Output of a DFT surrogate (not first-principles results).

Ca2Ge (Pnma), Al on Ge's site by ML-r2SCAN with HSE06 band edges (remark: further charges may be stable) -> transition level above valence band (+1/0) 0.01 eV
Ni2Sc5 (C2/c) by ML-r²SCAN -> estimated band gap 0.00 eV
CrVO4-type iron vanadate by ML-HSE06, on the structure from r2SCAN+U -> electronic permittivity 4.74
amorphous Fe73P27 by ML-r²SCAN (remark: a learned potential made the glass; the modulus is about 15% above a fully relaxed glass's) -> Young's modulus 153 GPa
SrCaCuSi (R3m), (11-23) surface by ML-r2SCAN+rVV10 -> surface energy 0.67 J/m²
InP/In0.3125Ga0.6875P on GaAs(001) by ML-HSE06+SOC (remark: this method failed a lab check) -> hole barrier from the first layer into the second 0.12 eV
BaBi2Te4 (I422) by ML-r2SCAN+rVV10 -> bulk modulus 28.2 GPa
ReLiCl6 (P-3) by ML-r2SCAN+rVV10 -> estimated band gap 0.00 eV
boron oxide (10-10) surface (P6_3) by ML-r2SCAN+U+rVV10 -> ionization potential 8.51 eV
Cu4BiSb3N8 (Pmn21) by ML-r²SCAN -> resistivity at 300 K 66 μΩ cm
Sr2NiSb2Sn4 (I4/mmm) by ML-r²SCAN -> shear modulus 20.9 GPa
ZrN(100) contact to InSe monolayer by ML-r2SCAN+rVV10 -> unrelaxed work of separation 1.70 J/m²
SnLa4 (Imma) by ML-r²SCAN -> shear modulus 17.8 GPa
In0.125Ga0.875As0.8125P0.1875–GaP0.5As0.5 heterointerface on a (110) GaAs substrate by ML-HSE06+SOC (remark: this method failed a lab check) -> hole barrier from the first layer into the second 0.12 eV
cubic Rb2PtCl6(111)/cubic TiC(100) by ML-r2SCAN+rVV10 (remark: this method failed a lab check) -> work of separation 0.39 J/m²
IrSi/ZnSe(001) interface by ML-r²SCAN -> interface energy 1.73 J/m²
ZnMgP2Se4S2 (P1) by ML-r²SCAN -> estimated band gap 2.48 eV
PdIn/ZnO(0001) interface by ML-r2SCAN with HSE06 band edges (remark: this method failed a lab check) -> electron barrier -0.09 eV
Sr2RaTe3 (P-3m1), carriers: holes by ML-HSE06 with spin-orbit coupling where it matters, averaged at 300 K, over all directions -> mean hole mass in HSE06 0.61 mₑ
Pd(001) coating on MgCO3(10−14) (calcite type) by ML-r2SCAN+rVV10 (remark: this method failed a lab check) -> work of separation 0.66 J/m²
amorphous Sc76Ti24 oxide by an ML model of a learned potential -> density 4.01 g/cm³
HfMg2O4 (C2/m) by ML-r²SCAN -> electronic permittivity by r2SCAN 3.20
Ti2Sn2N (P63/mmc) by ML-r²SCAN -> shear modulus 58 GPa
amorphous Si0.46Zn0.29Al0.25O1.316N0.179 by ML-r2SCAN+rVV10 (remark: a learned potential made the glass) -> Young's modulus 101 GPa
ScPd3/AlN(10-10) interface by ML-r2SCAN with HSE06 band edges (remark: this method failed a lab check) -> electron barrier 2.67 eV
CdTe/MgS0.125Te0.875 on CdS0.1875Te0.8125(001) by ML-HSE06+SOC (remark: this method failed a lab check) -> electron barrier from the first layer into the second 0.87 eV
Cr4C3N (01-18) surface (R3m) by ML-r²SCAN -> work function 4.27 eV
Ti3Ga/SiGe(100) interface by ML-r2SCAN with HSE06 band edges (remark: this method failed a lab check) -> electron barrier 0.50 eV
BaZn2O3 (P-42_1m) by ML-r²SCAN -> energy of formation -2.01 eV per atom
K7CaAl8O15N (P-1), (01-1) surface by ML-r²SCAN -> ionization potential 2.96 eV
C16H13ClO3S (P-1) by ML-HSE06 -> estimated band gap 4.09 eV
amorphous (SiO2)0.795(Ta2O5)0.151(La2O3)0.054 by ML-r²SCAN (remark: a learned potential made the glass) -> estimated gap with tail states 4.06 eV